Estimates for ideal, clean interfaces

- CaGe₂O₅(101̄) (P1̄) covered by NbSb₂(201̄) (C2/m): ML-estimated r²SCAN+rVV10 (remark: this method failed a lab check: work of separation) work of separation per unit area 0.9 J m-2
- Pt₂B(0001) (P6₃/mmc) covered by Co(100) (Fm3̄m): ML-estimated r²SCAN+rVV10 work of separation per unit area 4.2 J m-2
- Fm-3m Pd(100) on P21/m In6S7(001): ML-estimated r²SCAN+rVV10 (remark: this method failed a lab check: work of separation) work of separation per unit area 2 J m-2
- SnF₃(100) (Fm3̄m) covered by Ca₂PI(101̄4) (R3̄m): ML-estimated r²SCAN+rVV10 work of separation per unit area 0.6 J m-2
- PtCoO₂(0001) (R3̄m) covered by ScSi(001) (Cmcm): ML-estimated r²SCAN+rVV10 work of separation per unit area 5.7 J m-2
- Ni₅Ge₃(100) (C2) covered by Mn₂Au(001) (I4/mmm): ML-estimated r²SCAN+rVV10 work of separation per unit area 3.6 J m-2
- InNbO₄(010) (P2/c) covered by Fe₂B(001) (I4/mcm): ML-estimated r²SCAN+rVV10 (remark: this method failed a lab check: work of separation) work of separation per unit area 1.8 J m-2
- RuAl(110) deposited on ScPO₄(100) (zircon structure): ML-estimated r²SCAN+rVV10 (remark: this method failed a lab check: a work of adhesion's change between two substrates) interface separation energy 0.7 J m-2
- CaGeN₂(001) (I4̄2d) covered by HoMg(100) (Pm3̄m): ML-estimated r²SCAN+rVV10 (remark: this method failed a lab check: work of separation) work of separation per unit area 3.1 J m-2
- Pmmn Cu3Ge(001) on P-6m2 WC(10-11): ML-estimated r²SCAN+rVV10 work of separation per unit area 3.4 J m-2
- K₃P(101̄0) (P6₃/mmc) covered by Ba₃P₂O₈(0001) (R3̄m): ML-estimated r²SCAN+rVV10 work of separation per unit area 0.8 J m-2
- Pt₃Te₄(0001) (R3̄m) covered by TaS₂(0001) (P6₃/mmc): ML-estimated r²SCAN+rVV10 work of separation per unit area 0.4 J m-2
- Ti₂AlC(0001) (P6₃/mmc) covered by Ti₃SiC₂(101̄2) (P6₃/mmc): ML-estimated r²SCAN+rVV10 work of separation per unit area 4.3 J m-2
- LaPt₂(110) (Fd3̄m) covered by Ir(111) (Fm3̄m): ML-estimated r²SCAN+rVV10 work of separation per unit area 3.8 J m-2
- Ge(111) (Fd3̄m) covered by Hf₅Si₃(0001) (P6₃/mcm): ML-estimated r²SCAN+rVV10 (remark: this method failed a lab check: work of separation) work of separation per unit area 2.9 J m-2
- CaH₂(100) (Pnma) covered by Li(100) (Im3̄m): ML-estimated r²SCAN+rVV10 (remark: this method failed a lab check: work of separation) work of separation per unit area 0.8 J m-2